Approximate values from a learned model for real and hypothetical materials (not calculations)

crystal	symmetry	method	electron effective mass along [001] [m0]
CrLi₅Br₈	Cmmm, No. 65	ML-r2SCAN+U	5.2
K₂Cs₃SbCl₉	P3̄m1, No. 164	ML-r2SCAN+rVV10	3.5
IrU₂K₅CsO₁₅	P31m, No. 157	ML-DFT-r2SCAN	23.4
Sn₂ClF₃	Cmcm, No. 63	ML-DFT-r2SCAN	0.49
Sr2Li6CaTi3O12	P3121	ML-DFT-r2SCAN	5.0
TiZnSrO₄	Imma, No. 74	ML-DFT-r2SCAN	2.04
Li₃NaGeO₄	I4₁/a, No. 88	ML-DFT-r2SCAN	0.52
Ba3Lu2O5Se	P4/mmm	ML-DFT-r2SCAN	0.49
Ni₂AgCs₃Br₈	P3̄m1, No. 164	ML-r2SCAN+U+rVV10	12.3
BeRbF₃	P2₁2₁2₁, No. 19	ML-DFT-r2SCAN	0.55
CuLa₃GeSe₇	P6₃, No. 173	ML-r2SCAN+rVV10	0.57
CdLuCsSe₃	Cmcm, No. 63	ML-r2SCAN+rVV10	0.45